All values below are estimates from a machine-learned model of what the named method would give, not calculations or measurements. Some random noise has been added.

For a system consisting of an interface holding Zr at 1/3 monolayer coverage between Ag(001) and corundum-type Al2O3(0001) (remark: not checked against measurements), the ML-r2SCAN interfacial work of separation is 2.2 J/m2.
Entry for Ni(111) on LaOBr(001) (matlockite structure) with Cr at 0.73 monolayer coverage where the two meet (remark: not checked against measurements): ML-r2SCAN relaxed work of adhesion = about 0.4 J/m2.
The short answer is that the ML-r2SCAN+rVV10 relaxed work of separation (cost per unit area of detaching the film, with the impurity on the more favourable face) for an overlayer of Sb(0001) on W2C(111) (ζ-Fe2N structure) with S at an areal density of 4.8 nm^-2 at the buried interface (remark: this method has passed no lab check, and failed one on pairs that react) is 0.3 J/m².
At the ML-r2SCAN level, the work of separation (relaxed, with the impurity staying on whichever surface gives the lower energy) for MoN-ended δ-MoN-type MoN(11-20) covered first with B at 2.14 monolayer coverage and then with Bi(0001) (remark: not checked against measurements) is 0.55 J/m2.
Estimated work of separation for an overlayer of Rh(001) on B-ended NbB2(0001) (aluminium diboride structure) with H impurities at 1.1e15 cm⁻² at the buried interface (remark: this method has passed no lab check, and failed one on pairs that react) (ML-r2SCAN+rVV10): 3.9 J/m².
In ML-r2SCAN, the relaxed interfacial work of separation associated with the La(111)-on-VB(101) (CrB structure) interface carrying 5.9e14 atoms/cm² of N (remark: not checked against measurements) is 2.1 J/m².
This section concerns the Cr(110)/LiTaO3(10-10) (lithium niobate structure) boundary decorated with an amount of S equivalent to 0.58 ML (remark: this method failed a lab check: a work of adhesion's change between two substrates), whose relaxed work of separation (cost per unit area of detaching the film, with the impurity on the more favourable face) in ML-r2SCAN+rVV10 is 0.4 J/m².
In ML-r2SCAN+rVV10, the relaxed work of adhesion associated with an interface holding S at 6.4 atoms per nm² between CuAu(101) and Zr-ended ZrB2(0001) (aluminium diboride structure) (remark: this method has passed no lab check, and failed one on pairs that react) is 1.1 J/m2.
At the ML-r2SCAN+rVV10 level, the work of separation (relaxed separated slabs minus the joined interface, per unit area, with the impurity on its preferred side) for a film of Au(111) on Sr-ended orthorhombic perovskite-type SrHfO3(101) with 12.1 atoms/nm² of O at the interface (remark: this method failed a lab check: a work of adhesion's change between two substrates) is about 1.4 J/m².
The ML-r2SCAN value of the relaxed separation work (lower of the values for leaving the impurity on the film or on the substrate) for TiAl(101)/Al-ended 211 MAX-type V2AlC(0001) with 3/4 ML of O between film and substrate (remark: not checked against measurements) is about 0.7 J/m².
The ML-r2SCAN result for the relaxed work of separation (impurity left on the energetically preferred surface) of Li2CO3(001) (zabuyelite structure) coated with Ir(001), with an amount of Mn equivalent to 0.20 ML at the boundary (remark: not checked against measurements) is 0.7 J/m2.
If you need the interfacial work of separation for TiN(001) on anti-CdI2-type Ta2C(01-12) with 5.9e14 atoms/cm² of P where the two meet (remark: not checked against measurements), ML-r2SCAN gives 0.3 J/m².
For a system consisting of Al(111) deposited over 5.5 atoms/nm² of H on CrB-type TaB(111) (remark: this method has passed no lab check, and failed one on pairs that react), the ML-r2SCAN+rVV10 interfacial work of separation is 2.3 J/m2.
This section concerns Ta(110) on scheelite-type LiYF4(101) with B at a dose of 1.3e15 cm^-2 where the two meet (remark: not checked against measurements), whose work of separation (relaxed, with the impurity staying on whichever surface gives the lower energy) in ML-r2SCAN is 0.3 J/m².
Within the ML-r2SCAN+rVV10 approximation, the work of separation (relaxed separated slabs minus the joined interface, per unit area, with the impurity on its preferred side) for the Nb(110)/polar orthorhombic hafnia-type ZrO2(100) interface with N impurities at 3.9e14 cm⁻² (remark: this method failed a lab check: a work of adhesion's change between two substrates) takes the value about 2.4 J/m².
If you need the relaxed interfacial work of separation for β-YF3-type YF3(111) covered first with B at 0.62 monolayer coverage and then with In(101) (remark: not checked against measurements), ML-r2SCAN gives about 0.3 J/m2.
